| Compound | Theory | Dens. [g/cm3] |
|---|---|---|
| non-crystalline titanium silicon oxide (Si/(Ti+Si) = 0.5) | an ML model of a learned potential | 2.95 |
| a-Ga–As (87 at.% Ga and 13 at.% As) | an ML model of a learned potential | 4.76 |